Rough figures, taken from calculations and perturbed at random

* monoclinic HfO2 (space group P21/c), Ta on Hf's site: approximate DFT-HSE06 transition level above valence band (+1/0) 4.3 eV
* ordered Hf$_{0.5}$Zr$_{0.5}$O$_2$ (space group Pc, #7), substitutional magnesium impurity at the hafnium site, an ordered alloy: approximate DFT-HSE06 (remark: the host may rearrange around Mg_Hf(+1); a lower state of Mg_Hf(+1) may be missing; the host may rearrange around Mg_Hf(0)) transition level above valence band (+1/0) 1.11 eV
* h-boron nitride (space group P6$_3$/mmc, #194), missing nitrogen atom complexed with a substitutional silicon impurity at the boron site: approximate DFT-HSE06 transition level above valence band (-1/-2) 4.97 eV
* zirconium silicate (ZrSiO$_4$) (space group I4$_1$/amd, #141), substitutional phosphorus impurity at the silicon site complexed with a substitutional aluminum impurity at the silicon site: approximate DFT-HSE06 transition level above valence band (+1/0) 0.74 eV
* IGZO (InGaZnO$_4$) (space group P2/m, #10), substitutional tungsten impurity at the indium site complexed with antisite gallium on the zinc sublattice, an ordered alloy: approximate DFT-HSE06 (remark: Ga_Zn–W_In(+4) may not be converged) transition level above valence band (+4/+3) 2.41 eV
* cubic indium oxide, substitutional zinc impurity at the indium site complexed with a substitutional fluorine impurity at the oxygen site: approximate DFT-HSE06 transition level above valence band (+1/0) 0.96 eV
* 4H-silicon carbide (space group P6$_3$mc, #186), oxygen interstitial complexed with the carbon self-interstitial: approximate DFT-HSE06 transition level above valence band (+2/+1) 1.22 eV
* alpha-alumina (space group R$\bar{3}$c, #167), oxygen self-interstitial complexed with a substitutional gallium impurity at the aluminum site: approximate DFT-HSE06 (remark: some electrons of Ga_Al–O_i(-4) may be the host's own; Ga_Al–O_i(-4) may not be converged) transition level above valence band (-2/-4) 7.84 eV
* C (space group Fd-3m), N on C's site next to O on C's site: approximate DFT-HSE06 transition level above valence band (0/-1) 4.12 eV
* α-tin monoxide, substitutional gallium impurity at the tin site complexed with a substitutional fluorine impurity at the oxygen site: approximate DFT-HSE06 transition level above valence band (+2/0) -0.18 eV